Machine-learning estimates, not calculations

| Compound | Functional | Remark | Result |
|---|---|---|---|
| body-centered tetragonal In (110)/pyrochlore Ca2Ta2O7 (100) junction | ML-estimated r2SCAN+rVV10 | this method failed a lab check: work of separation | work per unit area to separate the interface into two free surfaces 0.81 J/m² |
| oP10-CrB4 (101)/tetragonal NbAs (001) junction | ML-estimated r2SCAN+rVV10 | - | work per unit area to separate the interface into two free surfaces 4.34 J/m² |
| rock-salt GdSb (100)/cubic TbHg (111) junction | ML-estimated r2SCAN+rVV10 | - | work per unit area to separate the interface into two free surfaces 1.88 J/m² |
| cubic Cu3Au (110)/cubic TbHg (111) junction | ML-estimated r2SCAN+rVV10 | - | work per unit area to separate the interface into two free surfaces 2.73 J/m² |
| tetragonal WSi2 (101)/tetragonal Hf3Te2 (001) junction | ML-estimated r2SCAN+rVV10 | - | work per unit area to separate the interface into two free surfaces 0.45 J/m² |
| CsCl-type NdHg (110)/tetragonal Mo2B (001) junction | ML-estimated r2SCAN+rVV10 | - | work per unit area to separate the interface into two free surfaces 2.98 J/m² |
| tetragonal TiAl3 (001)/cubic ScPt3 (110) junction | ML-estimated r2SCAN+rVV10 | - | work per unit area to separate the interface into two free surfaces 5.03 J/m² |
| tetragonal TiAl (101)/hexagonal Ta2GaC (0001) junction | ML-estimated r2SCAN+rVV10 | - | work per unit area to separate the interface into two free surfaces 4.59 J/m² |
| I4/mmm Tb2O2Te(103) on I4/mmm Bi2O2Se(103) | ML-estimated r2SCAN+rVV10 | - | work per unit area to separate the interface into two free surfaces 1.37 J/m² |
| tetragonal TaP (103)/triclinic HfZrO4 (001) [baddeleyite (001)] junction | ML-estimated r2SCAN+rVV10 | this method failed a lab check: work of separation | work per unit area to separate the interface into two free surfaces 1.13 J/m² |
| Sr(111) on PdSi(011) (MnP structure) | ML-estimated r2SCAN+rVV10 | this method has passed no lab check, and failed one on pairs that react | reversible work per unit area to separate the interface into two free surfaces 2.32 J/m² |
| P63mc CdSe(0001)A on F-43m AlSb(111)B | ML-estimated r2SCAN+rVV10 | - | work per unit area to separate the interface into two free surfaces 1.61 J/m² |
| tetragonal Zr3GeO8 (101)/tetragonal ZnSnP2 (110) junction | ML-estimated r2SCAN+rVV10 | - | work per unit area to separate the interface into two free surfaces 1.39 J/m² |
| cubic NiMnSb (110)/cubic BaZrO3 (110) junction | ML-estimated r2SCAN+rVV10 | this method failed a lab check: work of separation | work per unit area to separate the interface into two free surfaces 1.9 J/m² |
| Cu3Au (111) in contact with TiC (001) | ML-estimated r2SCAN+rVV10 | this method has passed no lab check, and failed one on pairs that react | reversible work per unit area to separate the interface into two free surfaces 2.14 J/m² |
| tetragonal SrGa4 (112)/orthorhombic RuSb2 (010) junction | ML-estimated r2SCAN+rVV10 | this method failed a lab check: work of separation | work per unit area to separate the interface into two free surfaces 1.51 J/m² |